# Properties predicted by machine learning for real and hypothetical materials

Calculations on AgAsS3 [C2/m, #12] with ML-DFT-r2SCAN yield a high-frequency dielectric constant ε∞ of 7.7.
Calculations on C6Br4Ga4O2F8 [R-3m, #166] with ML-DFT-r2SCAN yield an ε_elec from r2SCAN of 2.7.
With ML-DFT-HSE06, we obtain for FeCaBaSe3 [Cmcm, #63] a high-frequency dielectric constant ε∞ of 5.7.
With ML-DFT-r2SCAN, we obtain for Y2MoO5 [P2/m] an ε_elec from r2SCAN of 5.5.
With ML-PBE0, we obtain for Zr3CO8 [I-42m, #121] a high-frequency dielectric constant ε∞ of 4.4.
Calculations on Ti3Zn4Si3O16 [P1, #1] with ML-DFT-r2SCAN yield an ε_elec from r2SCAN of 4.0.
With ML-DFT-HSE06, we obtain for NaB3SeO7 [P21/c, #14] a high-frequency dielectric constant ε∞ of 2.6.
Calculations on PbSnGe2Te4 [R3m] with ML-DFT-r2SCAN yield a high-frequency dielectric constant ε∞ of 32.
With ML-DFT-HSE06, we obtain for AcRbS2 [R-3m, #166] a high-frequency dielectric constant ε∞ of 4.0.
With ML-r2SCAN+U and HSE06, we obtain for V12Si5O24 [C2, #5] a high-frequency dielectric constant ε∞ of 5.2.
With ML-DFT-r2SCAN, we obtain for Cs3SiF7 [P4/mbm, #127] a high-frequency dielectric constant ε∞ of 2.2.
With ML-DFT-r2SCAN, we obtain for Ag3Hf5Li2Rb5Se15 [P3, #143] an ε_elec from r2SCAN of 6.4.
Calculations on Ba2HgB2S3O3 [Pbcn] with ML-DFT-r2SCAN yield a high-frequency dielectric constant ε∞ of 4.0.
Calculations on GaInBa2Se5 [P-3m1, #164] with ML-r2SCAN and r2SCAN+rVV10 yield a high-frequency dielectric constant ε∞ of 6.6.
With ML-HSE06, on the structure from r2SCANh, we obtain for Sr3Hf2O7 [I4/mmm] an electronic contribution to the relative permittivity at the HSE06 level of 3.7.
Calculations on Bi2VO5 [Cmcm] with ML-DFT-HSE06 yield a high-frequency dielectric constant ε∞ of 5.2.
With ML-DFT-r2SCAN, we obtain for CaSnF6 [R-3] a high-frequency dielectric constant ε∞ of 2.0.
Calculations on MnGeBr3 [R3m, #160] with ML-DFT-HSE06 yield a high-frequency dielectric constant ε∞ of 4.7.
Calculations on Zn3Ta6O11 [P-3m1] with ML-DFT-r2SCAN yield a high-frequency dielectric constant ε∞ of 7.8.
Calculations on AgInTeSe [I212121] with ML-DFT-HSE06 yield a high-frequency dielectric constant ε∞ of 7.9.
With ML-DFT-r2SCAN, we obtain for WRa2O5 [Pnma, #62] a high-frequency dielectric constant ε∞ of 4.2.
Calculations on Al4B2Pd3Pb6O18 [P21/c] with ML-DFT-HSE06 yield a high-frequency dielectric constant ε∞ of 4.9.
Calculations on AuSCN [P-6, #174] with ML-DFT-HSE06 yield a high-frequency dielectric constant ε∞ of 3.9.
With ML-r2SCAN+rVV10 and HSE06, we obtain for NiCs6Te4 [P63mc, #186] a high-frequency dielectric constant ε∞ of 4.3.
Calculations on BiCoMnSbO6 [P-421m, #113] with ML-DFT-HSE06 yield a high-frequency dielectric constant ε∞ of 4.9.
With ML-DFT-r2SCAN, we obtain for Bi(TeO4)F [C2/m] a high-frequency dielectric constant ε∞ of 3.7.
Calculations on Ga3Ca3SbSi2O14 [P321, #150] with ML-DFT-r2SCAN yield a high-frequency dielectric constant ε∞ of 3.2.
Calculations on Sn2Tl2TeS4 [C2/c, #15] with ML-DFT-HSE06 yield a high-frequency dielectric constant ε∞ of 7.6.
With ML-DFT-r2SCAN, we obtain for Cd4MgS5 [I-4m2, #119] an ε_elec from r2SCAN of 5.1.
Calculations on In2Ga5P6Se5 [P-1] with ML-DFT-r2SCAN yield an ε_elec from r2SCAN of 8.
Calculations on Na4P2Se6 [Cmce, #64] with ML-DFT-HSE06 yield a high-frequency dielectric constant ε∞ of 4.7.
Calculations on ZnCN2 [R3m, #160] with ML-DFT-r2SCAN yield a high-frequency dielectric constant ε∞ of 3.7.